Rough figures, taken from calculations and perturbed at random

Calculations on Zn incorporated on the Al sublattice adjacent to an Al vacancy in wurtzite AlN with approximate hybrid DFT (HSE06) (remark: Zn_Al–v_Al can rearrange into a lower defect) yield a (-1/0) CTL above the VBM of 1.58 eV.
Calculations on N incorporated on the O sublattice adjacent to Y incorporated on the Ti sublattice in anatase TiO$_{2}$ [I4$_{1}$/amd] with approximate hybrid DFT (HSE06) (remark: N_O–Y_Ti(+4) has rearranged away from the named sites; N_O–Y_Ti(+4) may not be converged; the host may rearrange around N_O–Y_Ti(+4)) yield a (+1/+4) CTL above the VBM of 1.9 eV.
Calculations on Sc incorporated on the Si sublattice in 4H-SiC with approximate hybrid DFT (HSE06) yield a (-1/0) CTL above the VBM of 0.18 eV.
Calculations on C incorporated on the O sublattice adjacent to N incorporated on the O sublattice in monoclinic ZrO$_{2}$ [P2$_{1}$/c] with approximate hybrid DFT (HSE06) (remark: C_O–N_O(+7) may not be converged; a level of C_O–N_O may be missing) yield a (+5/+7) CTL above the VBM of 0.57 eV.